Estimates, from a fitted model

# ML-estimated Young's modulus [GPa]; ML-estimated bulk modulus [GPa]
Cr4Ca3Ge4 (I-43m): 99 68
HgGa1.95In0.05Se4 (I-4): 54 40.3
NaGaPH5: 23.3 12.9
Si0.08Mn0.92: 203 127
Ni0.21Sc0.79Co2 intermetallic: 161 148